Properties predicted by machine learning (not first-principles results).

Formula  Space group  System  Functional  Remark  Result
In₃GaO  Pm3̄m  -  ML-r2SCAN  -  formation energy -0.4 eV/atom
Ta₂Se contact to 1L-MoSe₂  -  -  ML-r2SCAN+rVV10 with HSE06 band edges  this method failed a lab check  electron barrier 0.3 eV
Sb  R-3m  dilute Sr solute  ML-r2SCAN+rVV10  -  heat of solution from its element -1.2 eV
melt-quenched amorphous Si-Al-Ta-O-N (cation ratio Si:Al:Ta = 63:19:18, N/(N+O) = 0.19)  -  -  an ML model of a learned potential  -  density 3.5 g/cm³
Ti₆Al₇Co₇Ge₄  P3m1  (011̄1) face  ML-r2SCAN  -  work function 4.2 eV
Hf₆MgVTcAu₉  Cmcm  (010) face  ML-r2SCAN+rVV10  -  work function 4.3 eV
face-centered cubic Al(111)/orthorhombic BeSiN₂(120)  -  -  ML-r2SCAN+rVV10 with HSE06 band edges  this method failed a lab check  electron barrier 3.0 eV
Li₂HfH₆  C2/m  -  ML-r2SCAN+rVV10  -  predicted band gap 2.9 eV
ScSb₅O₁₄  P1̄  -  ML-r2SCAN  -  static dielectric constant 12
BaCu₄Zn₄  I4/m  (112) face  ML-r2SCAN  -  work function 3.4 eV
TaAu2  P6/mmm  (21-31) surface  ML-r2SCAN+rVV10  -  work function 4.8 eV
melt-quenched amorphous Ge–Sb–Se (13 at.% Ge, 19 at.% Sb and 68 at.% Se)  -  -  ML-r2SCAN  a learned potential made the glass  static dielectric constant 15
MnYb₂CoO₅  Pnma  -  ML-r2SCAN+U  -  predicted band gap 0.0 eV
melt-quenched amorphous B-Te-O-N (cation ratio B:Te = 63:37, N/(N+O) = 0.14)  -  -  ML-r2SCAN+rVV10  a learned potential made the glass  formation energy -1.8 eV/atom
monoclinic MgGeO₃(111̄)/CrVO4-type InVO₄(010)  -  -  ML-r2SCAN+rVV10  this method failed a lab check  work of separation 1.4 J/m²
Ba3AlSe4Cl  Pnma  -  ML-r2SCAN+rVV10  -  hole mass 1.5 m_e